These calculated values have been blurred a little, so none is exact.

Q: What is the approximate DFT (r2SCAN) binding energy Eb (positive means attraction) for H_i^{+} + N_i^{-} ⇌ (H_i-N_i)^{0} for interstitial H next to interstitial N in 4H-SiC (P63mc) (remark: N_i can rearrange into a lower defect)? A: 3.11 eV.
Evaluating the binding energy Eb (positive means attraction) for V_Ge^{-} + V_O^{2+} ⇌ (V_Ge-V_O)^{+} for a germanium–oxygen divacancy (V_Ge–V_O) in rutile GeO2 (P4_2/mnm, No. 136) (remark: the host may rearrange around v_Ge–v_O(+1); v_Ge–v_O can rearrange into a lower defect; the host may rearrange around v_Ge(-1); v_Ge can rearrange into a lower defect) with approximate PBE0 gives about 3.05 eV.
Checked the approximate hybrid DFT (HSE06) binding energy Eb (positive means attraction) for EF at the CBM for Cd on Ga's site next to Mg on Ga's site in wurtzite GaN (P63mc) and got -0.43 eV.
Property: binding energy Eb (positive means attraction) for EF at the CBM; system: the Hf–Si complex (Hf_Al–Si_Al) in θ-Al2O3; approximate hybrid DFT (HSE06) value: about 1.33 eV.
Approximate hybrid DFT (HSE06) predicts the binding energy Eb (positive means attraction) for F_O^{+} + Ga_Hf^{-} ⇌ (F_O-Ga_Hf)^{0} for the F–Ga complex (F_O–Ga_Hf) in monoclinic HfO4Zr (Pc, No. 7, an ordered alloy) to be about 0.7 eV.
The short answer is that the approximate PBE0 binding energy Eb (positive means attraction) for O_N^{+} + V_Si^{2-} ⇌ (O_N-V_Si)^{-} for the O–vacancy complex (O_N–V_Si) in orthorhombic N2OSi2 (Cmc2_1, No. 36) (remark: O_N–v_Si can rearrange into a lower defect; the host may rearrange around v_Si(-2); v_Si can rearrange into a lower defect) is 3.32 eV.
Approximate hybrid DFT (HSE06) | the C–O complex (C_N–O_N) in AlN | binding energy Eb (positive means attraction) for C_N^{-} + O_N^{+} ⇌ (C_N-O_N)^{0} | about 1.0 eV
What does approximate hybrid DFT (HSE06) give for the binding energy Eb (positive means attraction) for EF at midgap of Be on Ga's site next to Sn on In's site in CuAu-I ordered InGaAs2 (P-4m2, an ordered alloy) (remark: Be_Ga–Sn_In(0) can rearrange into a lower defect)? about 0.07 eV.
With approximate PBE0, the binding energy Eb (positive means attraction) for C_N^{0} + V_N^{3+} ⇌ (C_N-V_N)^{3+} for the C–vacancy complex (C_N–V_N) in AlN is 0.24 eV.
We consider the N–Y complex (N_O–Y_Hf) in ferroelectric orthorhombic HfO2 (remark: N_O–Y_Hf(+4) has rearranged away from the named sites; N_O–Y_Hf(+4) may not be converged; the host may rearrange around N_O(+5); N_O(+5) may not be converged), for which the approximate PBE0 binding energy Eb (positive means attraction) for N_O^{5+} + Y_Hf^{-} ⇌ (N_O-Y_Hf)^{4+} is about 0.55 eV.
